Crystal  Space group  Case  Method  Workfunction [eV]
Ir2PtKO6(110) slab  Cmmm  -  ML-r2SCAN meta-GGA  4.10
CoSi64  R-3m  (10-14) surface  ML-r²SCAN+rVV10  4.82